Machine-learning estimates (not simulated directly):

Task: estimate the ML-r²SCAN result for CaBO2(OH) in P21/c.
Answer: vibrational free energy F_vib at T = 600 K 50 meV per atom

Q: What does ML-r2SCAN+rVV10 give for Ag2GaGeTe4 in I-4, No. 82?
A: The E_form (SOC) is -0.09 eV per atom.

Task: estimate the ML-r²SCAN result for Ca3GeMg3 in Cmmm, No. 65.
Answer: root-mean-square Fermi velocity 5.14 ×10⁵ m/s

Q: What does ML-r²SCAN give for Ca3Ir8Sn in R3m?
A: The 400–700 nm absorption cross section per volume of a sphere in water in the small-particle limit is 12.7 μm²/μm³.

Task: estimate the ML-PBEsol result for Co3Ga5 in P4/mmm, No. 123.
Answer: abs((N_↑ − N_↓)/(N_↑ + N_↓)) at EF 6.1 %

Q: What does ML-r2SCAN+rVV10 give for BaInBi2 in C2/c, No. 15?
A: The dip reflectivity R_dip is 49.9 %.

Q: What does ML-r2SCAN+rVV10 give for Pca21 CoAsS(010) on P4/mmm MnIr(110)?
A: The shortest nearest-neighbour distance across the interface is 2.31 Å.

Task: estimate the ML-r²SCAN result for Mn6PdPt in P4/mmm.
Answer: A^U 1.00

Q: What does ML-r²SCAN give for Ni2SbLa3 in Cmmm, No. 65?
A: The cohesive energy Ec is 4.60 eV per atom.

Q: What does ML-r2SCAN+rVV10 give for Ca2NdRuO6 in Pc, No. 7 (remark: 4f moments left out)?
A: The FM stabilisation energy against the most favourable competing order is -12 meV per magnetic atom.

Task: estimate the ML-r²SCAN result for L21 Co2TaSi.
Answer: daylight transmittance of a 10 nm film 26.2 %

Task: estimate the ML-r2SCAN shifted to the HSE06 gap result for Mn2AlCr3Se8 in R-3m, No. 166.
Answer: RI at 589 nm 3.55